Crystal, Symmetry, Method, Bulk modulus [GPa]
MgBe₁₅Ge₁₆P₃₂, "Immm, No. 71", ML-r2SCAN, 88
LiTi₃S₆, "R3̄, No. 148", ML-r2SCAN, 44
NaTiO(PO4), Pnma, ML-r2SCAN, 107
Nb2CoAl3, P-3m1, ML-r2SCAN, 161
BaPd₂, "Fd3̄m, No. 227", ML-r2SCAN, 81
KAgZrSe₃, "Cmcm, No. 63", ML-r2SCAN+rVV10, 39
LaCuTa2O7Cl, P4/mmm, ML-r2SCAN, 160
Fe₂₁InB₂₀, "Pm3̄m, No. 221", ML-r2SCAN, 235
NaErP4O12, P21/c, ML-r2SCAN, 58
Fe3C7O13S, R3c, ML-r2SCAN, 21
Zn5CN2, P1, ML-r2SCAN, 90
Ba₄Sr₂Ta₅TiPt₄, "P2₁2₁2₁, No. 19", ML-r2SCAN+rVV10, 44